Machine-learning estimates, not calculations

We ran ML-r²SCAN+rVV10 on InP(110)/AgInS2(110) and found that its work per unit area to separate the interface into two free surfaces is 1.38 J m⁻². We ran ML-r²SCAN+rVV10 on Os(0001) on MgWO4(010) (wolframite structure) (remark: this method failed a lab check: a work of adhesion's change between two substrates) and found that its reversible work per unit area to separate the interface into two free surfaces is 1.03 J m⁻².